These calculated values have been blurred a little, so none is exact

compound & symmetry & system & functional & remark & result \\
\hline
Si & - & Fe diffusing interstitially, net charge 0, unpaired electrons: 2 & approximate r²SCAN & - & migration energy (E$_{m}$) for three-dimensional transport 0.73 eV \\
Ge & Fd-3m & W migration by the interstitial mechanism, diamond-cubic, charge +1, unpaired electrons: 1 & approximate r²SCAN & The search reached its limit of time before it had tried every likely hop, so a lower path is likelier than usual; If the spin changes on the way, to 3 unpaired electrons, the barrier in r2SCAN in the smaller cell could be as low as 0.66 eV & migration energy (E$_{m}$) for three-dimensional transport 1.06 eV \\
alpha-Al2O3 & R-3c & C on O's site next to Zn on Al's site & approximate HSE06 & C_O–Zn_Al(-2) is lower with its parts further apart; C_O–Zn_Al(-3) has rearranged away from the named sites & (-2/-3) triple acceptor level above the valence band 5.84 eV \\
baddeleyite-type HfO$_{2}$ & - & N at the O position paired with S at the O position & approximate HSE06 & N_O–S_O(+7) has rearranged away from the named sites; N_O–S_O(+7) may not be converged; the host may rearrange around N_O(+6); N_O(+6) may not be converged; S_O(+8) may not be converged; a level of N_O–S_O may be missing & E$_{bind}$ for Fermi level at the host's own trapped hole's level (positive if bound) -3.12 eV \\
AlN & - & Sn diffusing interstitially, net charge +4 & approximate r²SCAN & r2SCAN's barrier changed by -0.40 eV from the smaller supercell to the larger, so it may not be converged in the cell's size; In r2SCAN a form with the displaced host atom further from the guest, or the host further rearranged, lies up to 0.5 eV below the lowest compact form & migration energy barrier E$_{m}$ parallel to the (0 0 1) plane 2.45 eV \\
GaN & - & P at the N position paired with a N interstitial & approximate HSE06 & - & E$_{bind}$ for (P$_\text{N}$–N$_\text{i}$) (q = 0) formed from P$_\text{N}$ (q = 0) + N$_\text{i}$ (q = 0) (positive if bound) 0.39 eV \\
HfSiO4 & I41/amd & F on O's site next to Si on Hf's site & approximate HSE06 & F_O–Si_Hf(-5) can rearrange into a lower defect; some electrons of F_O–Si_Hf(-5) may be the host's own; F_O–Si_Hf(-5) may not be converged; the host may rearrange around F_O(-1) & E$_{bind}$ for (F$_\text{O}$–Si$_\text{Hf}$) (q = -5) formed from F$_\text{O}$ (q = -1) + Si$_\text{Hf}$ (q = -2) + 2 e⁻ (positive if bound) -0.18 eV \\
β-Si$_{3}$N$_{4}$ & P6$_{3}$/m, no. 176 & Si-on-N antisite defect paired with a vacant N site & approximate HSE06 & - & (0/-2) transition level above the valence band 3.61 eV \\
InGaZnO$_{4}$ & P2/m, no. 10 & Sn at the Ga position paired with a vacant Zn site, long-range-ordered alloy & approximate HSE06 & the host may rearrange around Sn_Ga–v_Zn(+2); a lower state of Sn_Ga–v_Zn(+2) may be missing; the host may rearrange around v_Zn(+1); a lower state of v_Zn(+1) may be missing & E$_{bind}$ for (Sn$_\text{Ga}$–Va$_\text{Zn}$) (q = +2) formed from Sn$_\text{Ga}$ (q = +1) + Va$_\text{Zn}$ (q = +1) (positive if bound) 0.47 eV \\
ZnTe & - & N at the Te position paired with a vacant Zn site & approximate HSE06 & N_Te–v_Zn(+1) can rearrange into a lower defect; the host may rearrange around N_Te–v_Zn(+1); N_Te–v_Zn can rearrange into a lower defect & (+1/0) donor level above the valence band 0.08 eV \\
α-quartz SiO$_{2}$ & - & Hf at the Si position paired with N at the O position & approximate HSE06 & - & E$_{bind}$ for neutral pair from neutral constituents (positive if bound) -0.3 eV \\
ZrO2 & P21/c & Pd migration by the interstitial mechanism, monoclinic, charge +2 & approximate HSE06 & - & migration energy barrier E$_{m}$ parallel to the (1 0 0) plane 3.88 eV \\